Estimated by a model fitted to DFT

ferroelectric orthorhombic HfO2, N atom occupying an O site beside Lu substituting for Hf; ML-HSE06 (remark: shallow levels aren't counted); energy of the +4/+2 transition above the valence band top: 1.19 eV
SiC, interstitial Ta atom in the 0 charge state, 3C; ML-predicted HSE06; migration barrier: 1.56 eV